| crystal | symmetry | theory | root-mean-square Fermi velocity [×10⁵ m/s] |
|---|---|---|---|
| Rh4Zn3 | R-3 | ML-r2SCAN meta-GGA | 2.50 |
| MgCu4Zn2In | No. 123 | ML-r2SCAN meta-GGA | 13.0 |
| Sc2IrPtAl4 | No. 147 | ML-r2SCAN meta-GGA | 4.38 |
| TiSi2P2 | P-3m1 | ML-r2SCAN meta-GGA | 4.74 |
| Ni5Pd | No. 12 | ML-r2SCAN meta-GGA | 3.94 |
| CrNbPtAu | P4mm | ML-r2SCAN meta-GGA | 3.98 |
| La2Pt3GaZn4 | No. 44 | ML-r2SCAN meta-GGA | 5.23 |
| ScHfNiRh | No. 216 | ML-r2SCAN meta-GGA | 5.18 |